Values estimated by a neural network for real and hypothetical materials (not calculations).

crystal, space group, method, threshold energy for direct absorption of 10 per micrometer [eV]
CrGeIrO₆, P4₂nm, ML-r2SCAN+U shifted to the HSE06 gap, 1.4
Ru₂BaNa₂O₇, I4/mmm, ML-r2SCAN shifted to the HSE06 gap, 2.5
Ba3Zr10Co2O25, Cmce, ML-r2SCAN shifted to the HSE06 gap, 5.5
Mn₂BaO₄, Fddd, ML-r2SCAN+U shifted to the HSE06 gap, 4.4
MoTl₂OF₅, I4mm, ML-r2SCAN+U+rVV10 shifted to the HSE06 gap, 5.1
ordered Hf₀.₅Zr₀.₅Cl₄, C2, ML-r2SCAN shifted to the HSE06 gap + SOC, 4.6
InYSr₃O₆, R-3c, ML-r2SCAN+U shifted to the HSE06 gap, 5.5
CdTlAsI₆, Cmm2, ML-r2SCAN shifted to the HSE06 gap + SOC, 2.4
Lu₂Ga₂Sb₂Mo₂RuO₁₇, Cc, ML-r2SCAN shifted to the HSE06 gap, 2.6
K2PbTeO6, R3, ML-r2SCAN shifted to the HSE06 gap, 4.0
SrTb2Y6Bi6Se22, Pm, ML-r2SCAN+rVV10 shifted to the HSE06 gap, 2.4
SrSeO4, I41/amd, ML-r2SCAN shifted to the HSE06 gap, 7.0
Ba2CuCl6, P21/c, ML-r2SCAN+U+rVV10 shifted to the HSE06 gap, 3.6
Co₂CuCaF₈, P-1, ML-r2SCAN+U shifted to the HSE06 gap, 5.1
Bi₂Cr₃Cs₃, P2/m, ML-r2SCAN+rVV10 shifted to the HSE06 gap, 1.3
C₁₉H₁₆BrNS₂, P-1, ML-r2SCAN+rVV10 shifted to the HSE06 gap, 3.7
Y2MoO5, Pnma, ML-r2SCAN+U shifted to the HSE06 gap, 3.9
SiPO₄, P2₁/c, ML-r2SCAN+U shifted to the HSE06 gap, 8.1
NiIn₂Sr₃As₆F₁₆, P1, ML-r2SCAN+rVV10 shifted to the HSE06 gap, 2.2
SnTl₃Cl₅, P4₁, ML-r2SCAN+rVV10 shifted to the HSE06 gap, 3.9
TlAg2BiCl6, R-3, ML-r2SCAN+rVV10 shifted to the HSE06 gap, 4.3
HfNaLiCl₆, P-31c, ML-r2SCAN shifted to the HSE06 gap, 5.7
GaKGeS₄, P2₁, ML-r2SCAN shifted to the HSE06 gap, 4.3
ordered In₀.₅Ga₀.₅MoO₄, P-3m1, ML-r2SCAN+U shifted to the HSE06 gap, 4.4
KMn2H5C6O4, R-3m, ML-r2SCAN+rVV10 shifted to the HSE06 gap, 4.5
TiLaSe₃, P2₁/c, ML-r2SCAN+rVV10 shifted to the HSE06 gap, 1.8
Pd₃NpLa₂K₃F₂₁, P2₁, ML-r2SCAN shifted to the HSE06 gap, 4.3
AgTaO₈P₂, P2₁/c, ML-r2SCAN shifted to the HSE06 gap, 5.4
GaYb₃O₆, Cmc2₁, ML-r2SCAN shifted to the HSE06 gap, 5.0
ZrSrBr₆, C2/m, ML-r2SCAN+rVV10 shifted to the HSE06 gap, 3.9
GaVO4, Cc, ML-r2SCAN shifted to the HSE06 gap, 5.3
ordered SnSe₀.₅S₀.₅, Pmc2₁, ML-r2SCAN+rVV10 shifted to the HSE06 gap, 2.0